CsNbS₄Sr in P2₁/m | ML-r2SCAN+rVV10 | energy offset between the first and second valence bands: 0.014 eV
Ba2LaAg2 in P4/mbm | ML-DFT (r2SCAN) | imaginary dielectric function ε_2 (interband only) at 0.75 eV: 42.1